Task: estimate the ML model of a dielectric-dependent hybrid with spin–orbit coupling result for the SrGeO3–K0.5Na0.5NbO3 heterointerface, (001) orientation, at the in-plane lattice constant of KNbO3 (remark: this method failed a lab check).
Answer: CBO (K0.5Na0.5NbO3 − SrGeO3) 0.75 eV

Task: estimate the ML-r²SCAN+rVV10 result for the Tb2Tl2SeS3(01-12) surface (R-3m) (from the bulk band edges) (remark: 4f levels left out).
Answer: ionisation energy 4.77 eV

Task: estimate the ML-r²SCAN+rVV10 with HSE06 band edges result for Sb(0001) on CaWO4(112) (scheelite structure).
Answer: electron barrier height 1.41 eV

Q: What does ML-r²SCAN with HSE06 band edges give for O vacancy in BaSc4O7 (Pmn21) (in the growth that favours it most) (remark: further charges may be stable)?
A: The energy of defect formation with the Fermi level at the gap centre is -1.87 eV.

Q: What does ML-r²SCAN+rVV10 with HSE06 band edges give for ZnGa2O4 (110) (Fd-3m) on LaNbO4 (22-1) (C2/c)?
A: The VBO (ZnGa2O4 − LaNbO4) is -0.08 eV.

Task: estimate the ML model of a dielectric-dependent hybrid with spin–orbit coupling result for KTaO3/PbSnO3 on NdScO3(001) (remark: this method failed a lab check).
Answer: CBO (PbSnO3 − KTaO3) -0.04 eV

Q: What does ML-r²SCAN+U give for a neutral iron monovacancy (v_Fe) in iron(III) vanadate (FeVO4) (P2/c) (Fe-rich)?
A: The formation energy is 7.31 eV.

Q: What does ML-r2SCAN give for Mn6Ni16P7 (Fm-3m)?
A: The estimated bandgap energy is 0.00 eV.

Task: estimate the ML-HSE06 result for Er5CoSb2 (Pnma) (remark: 4f levels left out).
Answer: estimated bandgap energy 0.00 eV

Q: What does ML-r2SCAN give for the BaLaAl2Ge2(10-10) surface (P-3m1)?
A: The vacuum work function is 2.67 eV.

Task: estimate the ML-r2SCAN result for the La3CuO5(103) surface (Pnma).
Answer: ionisation energy 4.04 eV

Q: What does ML-RPBE give for the WRu27Si26(211) surface (Pm-3m)?
A: The ΔE_S (RPBE) is -1.40 eV.

Q: What does ML-r2SCAN give for LaCaSi2Ge2 (P-3m1)?
A: The K_0 is 66 GPa.

Task: estimate the ML-r²SCAN+rVV10 result for K(110) on O-ended PtCoO2(0001) (delafossite structure) (remark: this method failed a lab check).
Answer: ideal work of separation 2.06 J m⁻²

Task: estimate the ML-PBEsol result for La7MoN8 (Cmmm).
Answer: estimated bandgap energy 0.00 eV

Task: estimate the ML-r²SCAN with HSE06 band edges result for the palladium self-interstitial (Pd_i) in CuPd2F6 (Pbca) (in the growth that favours it most) (remark: further charges may be stable).
Answer: energy of defect formation with the Fermi level at the gap centre 2.21 eV

Q: What does ML-r²SCAN+rVV10 give for a film of HfSe2 (0001) (P-3m1) on Au (100) (Fm-3m) (remark: this method failed a lab check)?
A: The ideal work of separation is 0.75 J m⁻².

Task: estimate the ML-r²SCAN+rVV10 result for the LuY3(0001) surface (P63/mmc).
Answer: vacuum work function 3.59 eV

Task: estimate the ML-r²SCAN+rVV10 result for melt-quenched amorphous Ge–Te–Se–S (54 at.% Ge, 21 at.% Te, 8 at.% Se and 17 at.% S) (remark: a learned potential made the glass).
Answer: Young modulus 35.3 GPa

Q: What does ML-r2SCAN give for MgIn on top of AlN (000-1)?
A: The interfacial energy per unit area (γ_int) is 1.46 J m⁻².

Q: What does ML-r²SCAN+rVV10 with HSE06 band edges give for bromine substituting for chlorine (Br_Cl) in potassium chloroplatinate (K2PtCl6) (Fm-3m) (in the growth that favours it most) (remark: further charges may be stable)?
A: The energy of defect formation with the Fermi level at the gap centre is 0.29 eV.

Q: What does ML-r²SCAN+rVV10 give for Pm-3m PrHg(111) on R-3m RbSmS2(0001) (remark: this method failed a lab check)?
A: The ideal work of separation is 0.36 J m⁻².

Q: What does ML-HSE06 give for Sb2IrTe4 (R3m)?
A: The estimated bandgap energy is 0.00 eV.

Task: estimate the ML-r²SCAN+rVV10 with HSE06 band edges result for AlInP2 (100) (P-4m2) [zincblende (110)] on MoS2 (0001) (R3m).
Answer: VBO (AlInP2 − MoS2) -0.12 eV

Q: What does ML-HSE06 with spin–orbit coupling give for the GaAs–In0.625Al0.25Ga0.125P heterointerface, (001) orientation, at the in-plane lattice constant of InP (remark: this method failed a lab check)?
A: The VBO (GaAs − In0.625Al0.25Ga0.125P) is 0.61 eV.

Q: What does ML-r²SCAN, quasi-harmonic to first order give for CoCrC2 (P4/mmm)?
A: The r2SCAN-calculated average linear thermal expansivity at room temperature is 7.6 ppm/°C.

Task: estimate the ML-r²SCAN+rVV10 result for BaPr3Pt4 (Pmmm).
Answer: K_0 80 GPa

Q: What does ML-r2SCAN give for V3IrPt2 (Imma)?
A: The enthalpy of formation is -0.62 eV per atom.

Q: What does ML-r2SCAN give for the (101) surface of potassium orthogermanate (K4GeO4) (P-1)?
A: The ionisation energy is 3.31 eV.

Q: What does ML-HSE06 give for CuAs4S3Cl (Pbcm)?
A: The estimated bandgap energy is 2.30 eV.

Q: What does ML-r2SCAN give for Ag2AlGaS4 (I-4) (remark: without LO-TO splitting)?
A: The highest phonon wavenumber at q = 0 (without LO–TO splitting) is 427 cm-1.

Task: estimate the ML-r2SCAN result for La8RuTa7O31N (P2/c) (remark: without LO-TO splitting).
Answer: highest phonon wavenumber at q = 0 (without LO–TO splitting) 924 cm-1